## single-layer MoS$_{2}$ covered by amorphous Hf$_{0.7}$Ho$_{0.3}$O$_{1.85}$
ML-r2SCAN with hybrid band edges results
remark: a learned potential made the glass; this method failed a lab check; 4f levels left out
electron barrier: 2.82 eV

## 4H-SiC covered by amorphous Sc$_{0.6}$Zr$_{0.4}$N$_{1.13}$
ML-r2SCAN with hybrid band edges results
remark: a learned potential made the glass; this method failed a lab check
electron barrier: -0.63 eV

## amorphous Sc0.8Ta0.2O1.24N0.31 on 4H-SiC
ML-r2SCAN with hybrid band edges results
remark: a learned potential made the glass; this method failed a lab check
electron barrier: 0.10 eV

## Si covered by amorphous Ga$_{0.7}$Al$_{0.3}$O$_{1.5}$
ML-r2SCAN with hybrid band edges results
remark: a learned potential made the glass; this method failed a lab check
electron barrier: -0.15 eV